These calculated values have been blurred a little, so none is exact.

If you need the segregation energy (from the interior of Si0.25Ge0.75) for magnesium replacing germanium or silicon at the interface between the Ge layer and the Si0.25Ge0.75(001) substrate (1.59×10¹⁴ per cm²) (remark: the alloy is an ordered stand-in), approximate r²SCAN gives about -0.20 eV.
For the segregation energy (from the interior of Al0.25Ga0.75As) for O replacing As at the interface between Al0.25Ga0.75As and the GaAs(001) substrate (0.78×10¹⁴ per cm²), the approximate r²SCAN value is -0.03 eV.
Approximate r²SCAN segregation energy (from the interior of Ge) for interstitial sodium at the interface of germanium grown on (111)-oriented silicon (1.95×10¹⁴ per cm²): about -0.05 eV.
In approximate HSE, the segregation energy (from the interior of Si) associated with Zn in place of Ge or Si at the interface of Si0.75Ge0.25 on Si(110) (1.19×10¹⁴ per cm²) (remark: the alloy is an ordered stand-in) is about -0.3 eV.
The approximate r²SCAN prediction for the segregation energy (from the interior of Si) of substitutional N on Ge or Si sites at the Si0.5Ge0.5/Si(001) interface (1.69×10¹⁴ per cm²) (remark: another sort of site lies lower; the alloy is an ordered stand-in) is about -0.12 eV.
With the approximate HSE functional, the segregation energy (from the interior of Si0.5Ge0.5) for substitutional Mg on Ge or Si sites at the Si0.5Ge0.5/Si(001) interface (1.69×10¹⁴ per cm²) (remark: the alloy is an ordered stand-in) works out to about 0.1 eV.
Note on the oxygen interstitial defect at the interface formed by Si0.5Ge0.5 on the (001) face of germanium (1.55×10¹⁴ per cm²) (remark: the alloy is an ordered stand-in): segregation energy (from the interior of Ge) with approximate r²SCAN is about -1.8 eV.
If you need the segregation energy (from the interior of In0.5Ga0.5P) for S replacing P at the interface between In0.5Al0.5P and the In0.5Ga0.5P(001) substrate (1.55×10¹⁴ per cm²), approximate r²SCAN gives about 0.08 eV.
